Learned estimates of DFT results for known or invented materials

ML-r2SCAN gives Ti2FePdCu2Mg2 (space group #38) a total DOS at the Fermi energy of 0.66 per eV per atom.
ML-HSE06 predicts that a C substitutional on Sb in zinc monoantimonide (ZnSb) (space group #61) (remark: further charges may be stable) has a transition level ε(1−/0) measured down from the CBM of 0.63 eV.
ML-r2SCAN predicts that TaCoNiY (space group #119) has an ε″ (interband, 3 eV) of 15.3.
ML-r2SCAN predicts that TbCoGa (space group #62) has a free-carrier plasma energy without interband screening of 2.23 eV.
ML-r2SCAN gives CaNb3In2 (space group #123) an ε″ (interband, 1.25 eV) of 28.5.
ML-r2SCAN predicts that Sr8Pt2In (space group C2/m) has an RMS Fermi velocity of 2.99 ×10⁵ m/s.
ML-r2SCAN predicts that CaSrPdO3 (space group #44) has a largest piezoelectric energy harvesting (PEH) figure of merit of 1.42 GPa.
ML-r2SCAN gives Ta4CoRe2Os3Au2 (space group #129) an RMS Fermi velocity of 4.23 ×10⁵ m/s.
ML-r2SCAN gives Y2MgBi4PdO13 (space group #2) (300 K) a 90% quantile of the κ_L-weighted phonon frequency distribution of 169 cm-1.
ML-r2SCAN+rVV10 gives K3Ca2I2Br5 (space group #139) an ab-plane effective electron mass of 0.40 m₀.
ML-r2SCAN predicts that AgZnInS3 (space group #8) has a largest piezoelectric energy harvesting (PEH) figure of merit of 1.35 GPa.
ML-r2SCAN predicts that AgInF4 (space group #123) has a S-wave velocity V_S of 2.02 km s⁻¹.